# Estimates from a network trained on simulations for real and hypothetical materials

Calculations on KTmS2(0001) surface (space group R-3m) (from the bulk band edges) with ML-r²SCAN+rVV10 (remark: 4f levels left out) yield an ionisation energy of 2.00 eV.